Output of a DFT surrogate for known or invented materials (not simulated directly):

formula, symmetry, case, method, remark, result
Ca5Sn2As6, #55, "Ca vacancy (V_Ca) diffusion, ion charge: 2, path: the easiest", ML-HSE06 on a learned potential's paths, -, migration barrier 0.55 eV
Ti5Re2B6(001) slab, #65, -, ML-r2SCAN, -, surface energy σ 3.39 J/m^2
As (01-12)/monolayer α-In2Se3 (octahedral In down) contact, -, -, ML-r²SCAN+rVV10 with HSE06 band edges, this method failed a lab check, Schottky barrier to the conduction band -0.33 eV
Sn0.0625Ge0.9375/Al0.5Ga0.5As0.3125Sb0.6875 heterostructure on GaAs(001), -, -, ML-HSE06 with spin–orbit coupling, this method failed a lab check, VBO (Ge0.9375Sn0.0625 − Al0.5Ga0.5As0.3125Sb0.6875) 0.11 eV
LiSrC3O3N3, #1, -, ML-r2SCAN, -, ΔEf -1.34 eV atom⁻¹
LiSH, #40, -, ML-r²SCAN+rVV10, -, direction-averaged phonon thermal conductivity of the isotopically pure crystal at 300 K from the Boltzmann transport equation with r2SCAN 3.9 W/m-K
YAs on SiGe(001), -, -, ML-r²SCAN with HSE06 band edges, this method failed a lab check, Schottky barrier to the conduction band 0.46 eV
AuGaIn(331) slab, #216, -, ML-r2SCAN, -, surface energy σ 0.73 J/m^2
Ir (111) deposited on Sc2Si2O7 (111), -, -, ML-r²SCAN+rVV10 with HSE06 band edges, -, Schottky barrier to the conduction band 2.73 eV
Mg3AlIn2Cu4, #139, -, ML-r2SCAN, -, ΔEf -0.10 eV atom⁻¹
film of hexagonal Re (0001) on palmierite-type Sr3V2O8 (01-12), -, -, ML-r²SCAN+rVV10 with HSE06 band edges, this method failed a lab check, Schottky barrier to the conduction band 1.01 eV
Bi2IrO5, #87, -, ML-r2SCAN, without LO-TO splitting, ω_max(Γ) 679 cm^-1
ZrSn2PtSe4S4, #164, -, ML-r²SCAN+rVV10, -, hole effective mass mh* 0.90 m_e
P-4m2 AlInP2(100) [zincblende (110)] on Pmn21 Ag3PS4(100), -, -, ML-r²SCAN+rVV10, this method failed a lab check, ideal work of separation 0.82 J/m^2
cubic CrN (100) on a cubic ZnAl2O4 (100) substrate, -, -, ML-r²SCAN+rVV10 with HSE06 band edges, -, VBO (CrN − ZnAl2O4) 2.77 eV
Ga5Ge2Bi, #47, -, ML-r²SCAN+rVV10, -, plasma energy ħω_p 7.99 eV
CuNb2Ru3, #51, -, ML-r2SCAN, -, shear modulus of elasticity 94 GPa
SrCu5Al7, #44, -, ML-r2SCAN, -, plasma energy ħω_p 4.82 eV
rhombohedral KErS2 (10-11)/cubic SrTiO3 (100) interface, -, -, ML-r²SCAN+rVV10, this method failed a lab check, ideal work of separation 0.77 J/m^2
amorphous S55As45, -, -, an ML model of a learned potential, -, mass per unit volume 3.08 g/cm3
amorphous Ge59Nb41, -, -, ML-r2SCAN, a learned potential made the glass, low-frequency dielectric constant 19.7
TiMnGaC, P-3m1, -, ML-r2SCAN, -, shear modulus of elasticity 109 GPa
BaLa7, Fm-3m, -, ML-r2SCAN, -, estimated E_gap 0.00 eV
Hf4NiBi2, #140, -, ML-r2SCAN, -, bulk modulus B 93 GPa